Machine-learning estimates, not calculations

Q: What does surrogate HSE give for a pair made of an interstitial cobalt atom and an interstitial hydrogen atom ($\mathrm{Co_{i}}$–$\mathrm{H_{i}}$) in cuprite (dicopper oxide) (remark: shallow levels aren't counted)?
A: The (+1/0) charge transition level above the VBM is 1.27 eV.

Task: estimate the surrogate HSE result for Cl on C's site next to Se on C's site in 4H-SiC (space group P63mc) (remark: shallow levels aren't counted).
Answer: (+2/+1) charge transition level above the VBM 1.94 eV

Q: What does ML-estimated HSE give for a pair made of a fluorine-on-oxygen substitution and a missing oxygen atom (FO–VO) in ceria (cerium(IV) oxide) (remark: shallow levels aren't counted)?
A: The (+2/+1) charge transition level above the VBM is 2.76 eV.

Task: estimate the ML-predicted HSE result for Hf on Ga's site next to interstitial F in wurtzite GaN (space group P63mc) (remark: shallow levels aren't counted).
Answer: (+1/0) charge transition level above the VBM 0.23 eV

Task: estimate the ML-predicted HSE result for a pair made of a calcium-on-hafnium substitution and an interstitial carbon atom ($\mathrm{Ca_{Hf}}$–$\mathrm{C_{i}}$) in monoclinic hafnium dioxide (remark: shallow levels aren't counted).
Answer: (-3/-4) charge transition level above the VBM 4.26 eV

Q: What does surrogate HSE give for Cl on O's site next to interstitial Fe in wurtzite BeO (space group P63mc) (remark: shallow levels aren't counted)?
A: The (0/-1) charge transition level above the VBM is 7.59 eV.

Task: estimate the estimated HSE result for a pair made of an arsenic-on-gallium antisite and a missing gallium atom (AsGa–VGa) in ZB gallium monoarsenide (remark: shallow levels aren't counted).
Answer: (+1/0) charge transition level above the VBM 0.09 eV

Task: estimate the ML-HSE result for a pair made of a calcium-on-aluminum substitution and a manganese-on-aluminum substitution (CaAl–MnAl) in 2H-aluminium nitride (remark: shallow levels aren't counted).
Answer: (0/-1) charge transition level above the VBM 1.86 eV

Task: estimate the ML-HSE result for a pair made of a zinc-on-lanthanum substitution and an interstitial hydrogen atom ($\mathrm{Zn_{La}}$–$\mathrm{H_{i}}$) in A-lanthanum(III) oxide (remark: shallow levels aren't counted).
Answer: (+2/+1) charge transition level above the VBM 0.62 eV

Task: estimate the estimated HSE result for a pair made of an interstitial iron atom and an interstitial sodium atom ($\mathrm{Fe_{i}}$–$\mathrm{Na_{i}}$) in h-boron nitride (remark: shallow levels aren't counted).
Answer: (+1/0) charge transition level above the VBM 4.06 eV

Task: estimate the ML-predicted HSE result for a pair made of a molybdenum-on-zinc substitution and a phosphorus-on-sulfur substitution (MoZn–PS) in cubic zinc(II) sulfide (remark: shallow levels aren't counted).
Answer: (+1/0) charge transition level above the VBM 1.71 eV

Q: What does ML-estimated HSE give for a pair made of a tellurium-on-oxygen substitution and a zinc-on-zirconium substitution (TeO–ZnZr) in ordered Hf$_{0.5}$Zr$_{0.5}$O$_2$ (space group Pc) (ordered alloy) (remark: shallow levels aren't counted)?
A: The (+4/+2) charge transition level above the VBM is 1.55 eV.

Q: What does estimated HSE give for a pair made of a phosphorus-on-oxygen substitution and an interstitial lithium atom ($\mathrm{P_{O}}$–$\mathrm{Li_{i}}$) in quartz (silicon(IV) oxide) (space group P3$_2$21) (remark: shallow levels aren't counted)?
A: The (+1/0) charge transition level above the VBM is 2.83 eV.

Task: estimate the ML-predicted HSE result for a pair made of a phosphorus-on-indium antisite and a strontium-on-indium substitution (PIn–SrIn) in zinc-blende indium monophosphide (remark: shallow levels aren't counted).
Answer: (0/-1) charge transition level above the VBM 1.32 eV

Q: What does surrogate HSE give for a pair made of a niobium-on-zirconium substitution and a phosphorus-on-oxygen substitution (NbZr–PO) in monoclinic zirconium oxide (remark: shallow levels aren't counted)?
A: The (+4/0) charge transition level above the VBM is 2.28 eV.

Q: What does estimated HSE give for Ga on Ge's site next to O on Si's site in zinc-blende SiGe (space group F-43m) (an ordered alloy) (remark: shallow levels aren't counted)?
A: The (+1/0) charge transition level above the VBM is 0.57 eV.